Estimates, from a fitted model

ScGaO3 shows an ML-estimated compression modulus of around 242 GPa.
Subject: Bi2MnBaO6 ML-estimated polycrystalline bulk modulus
Hi, the value is 58 gigapascals.
In0.5013Ga0.0377Nb3Te4 shows an ML-estimated bulk modulus of around 65 GPa.
In the case of NdFeS3 (Pnma), the room-temperature ML-estimated volume modulus is 71 GPa.